Estimates for ideal, clean interfaces

Compound	Theory	Remark	Work of separation W_sep [J m-2]
PbTiO₃ (100) (P4mm) grown on YNiSb (100) (F-43m)	ML-r2SCAN+rVV10	-	1.64
Ti₈C₅ (01-12) (R-3m) grown on CuAlTe₂ (110) (I-42d)	ML-r2SCAN+rVV10	this method failed a lab check: work of separation	1.79
R-3c Ga2O3(01-12) on P63/mmc MoS2(0001)	ML-r2SCAN+rVV10	-	0.45
TiO (20-1) (C2/m) grown on CuAlS₂ (110) (I-42d)	ML-r2SCAN+rVV10	this method failed a lab check: work of separation	1.28
In (110) (I4/mmm) grown on Ba₂NF (0001) (R-3m)	ML-r2SCAN+rVV10	this method failed a lab check: work of separation	0.58
Pm-3m TbZn(100) on Pmc21 AlInN2(100) [wurtzite (11-20)]	ML-r2SCAN+rVV10	this method failed a lab check: work of separation	3.08
CuAlTe₂ (110) (I-42d) grown on BaSnO₃ (110) (Pm-3m)	ML-r2SCAN+rVV10	-	1.66
α-MoB-type WB (110) with a Tl (0001) overlayer	ML-r2SCAN+rVV10	this method has passed no lab check, and failed one on pairs that react	1.46
TaN (100) (Fm-3m) grown on Ga₂S₃ (010) (Cc)	ML-r2SCAN+rVV10	this method failed a lab check: work of separation	1.09
FePd (101) (P4/mmm) grown on PbS (100) (Fm-3m)	ML-r2SCAN+rVV10	this method failed a lab check: work of separation	1.53
TaN (11−20) (ε-TaN type) with an Ir (001) overlayer	ML-r2SCAN+rVV10	this method has passed no lab check, and failed one on pairs that react	2.95
Ga (111) (Cmce) grown on PdHg (110) (P4/mmm)	ML-r2SCAN+rVV10	-	1.97